Every entry in this file is a machine-learned estimate of what the listed functional would return, not a calculated or measured result. Some random noise has been added.

Surrogate DFT-HSE06 | the defect in silicon made by adding oxygen at an interstitial site to a complex of one vacancy and two Ge on adjoining lattice sites (remark: all defects neutral) | incremental interstitial binding energy | about 2.1 eV
The surrogate DFT-HSE06 data give the E_bind (energy cost of separating the pair) for neutral defects for Sb on Si's site next to vanadium on Si's site in diamond cubic Si (Fd-3m) as about 0.8 eV.
In the surrogate DFT-HSE06 description of the In-Pt pair (In(Si)–Pt(Ge)) in zinc-blende Si0.5Ge0.5 (ordered alloy phase), the binding energy (positive if they attract) (between neutral defects) is about 0.4 eV.
At the surrogate DFT-HSE06 level, the binding energy of the complex (neutral defects, energy released on pairing) for a tin–strontium defect pair (SnGe–SrGe) in diamond-cubic Ge is 0.37 eV.
For a system consisting of a gold–niobium defect pair (Auᵢ–Nbᵢ) in silicon, the surrogate DFT-HSE06 binding energy E_b for neutral defects (energy cost of separating the pair) is about 1.0 eV.
We consider Zn(Ge)–Ru(Si) in zinc blende GeSi (ordered alloy structure), for which the surrogate DFT-HSE06 complex binding energy (energy cost of separating the pair) for neutral defects is 0.48 eV.
The value we adopt for the surrogate DFT-HSE06 association energy for neutral defects (positive = bound) of Co on Si's site next to Sr on Ge's site in zinc-blende SiGe (F-43m, an ordered alloy) is 1.91 eV.
Within the surrogate DFT-HSE06 approximation, the binding energy (positive if they attract) (between neutral defects) for the Sc-C pair (Sc(Ge)–C(Ge)) in zinc-blende Si₀.₅Ge₀.₅ (an ordered alloy) takes the value about 0.69 eV.
At the surrogate DFT-HSE06 level, the interstitial trapping energy for a complex of one vacancy and two In on adjoining lattice sites in diamond-cubic Ge (Fd-3m) after capturing interstitial vanadium (remark: all defects neutral) is about 1.91 eV.
The surrogate DFT-HSE06 number for the stepwise interstitial binding energy of an extra chromium atom between lattice sites attached to a vacant site bordered by two N in substitutional positions in diamond-cubic germanium (Fd-3m, no. 227) (remark: all defects neutral) is about 3.11 eV.
Within the surrogate DFT-HSE06 approximation, the association energy (neutral pair from neutral constituents, energy cost of separating the pair) for the manganese–sulfur complex (Mn_Si–S_Ge) in zincblende Si0.5Ge0.5 (chemically ordered alloy) takes the value about 2.32 eV.
